Estimated by a model fitted to DFT

Within estimated HSE06, the Ga_O-Nb_Cu pair in cuprite (Cu2O) (remark: shallow levels aren't counted) is found to have a (+1/0) level measured from the valence band maximum of 1.71 eV.
A vacancy of N next to interstitial vanadium (V, which isn't a vacancy) in β-Si3N4 (P63/m) was studied in surrogate HSE06 (remark: shallow levels aren't counted), where its (2−/3−) charge transition level below the CBM equals 0.14 eV.
Within estimated r2SCAN, interstitial Pd carrying total charge +3 in In2O3 (bixbyite) is found to have a migration barrier of 1.22 eV.
Li occupying one Al site immediately neighbouring one Li atom in place of a host Al atom in α-Al2O3 was studied in ML-estimated HSE06 (remark: shallow levels aren't counted), where its ε(0/-1) above the valence band maximum equals 1.51 eV.
Within surrogate HSE06, the complex formed by an interstitial iron atom and an interstitial vanadium atom in monoclinic HfO2 (No. 14) is found to have a complex binding energy (Fe_i (q = 0) + vanadium_i (q = -1) ⇌ (Fe_i-vanadium_i) (q = -1), > 0 is attractive) of 0.74 eV.
Within ML-HSE06, the S_O-Zn_Si complex in alpha-quartz SiO2 (P3221) (remark: shallow levels aren't counted) is found to have a thermodynamic charge transition level (+3/+2) from the valence band of 0.56 eV.
A complex of the Mn interstitial and an interstitial Ni atom at nearest-neighbour separation in rutile GeO2 was studied in ML-predicted HSE06 (remark: shallow levels aren't counted), where its ε(+5/+4) − E_V equals 0.69 eV.
Within surrogate HSE06, the first-neighbour pair formed by an extra Ni atom between lattice sites and Ti substituting for Ga in zinc-blende GaP (F-43m) (remark: shallow levels aren't counted) is found to have a CBM-referenced depth of ε(+1/0) of 1.31 eV.
Within estimated HSE06, the Cd-on-Ga substitution with the Ba-on-Ga substitution as its nearest neighbour in wurtzite GaN (remark: shallow levels aren't counted) is found to have a transition level above valence band (0/-1) of 0.99 eV.
Y on Ga's site next to a vacancy of Sb in zinc-blende GaSb was studied in ML-HSE06, where its binding energy (positive if they attract) (between neutral defects) equals 0.81 eV.
Within surrogate HSE06, a complex of an As_Zr substitution and a Ta_Zr substitution in monoclinic ZrO2 is found to have a E_B (neutral) of 2 eV.
Within ML-HSE06, the N_O-Li_i complex in rock-salt MgO is found to have a binding energy of the complex formed via N_O(0) + Li_i(+1) → N_O–Li_i(+1) of 0.14 eV.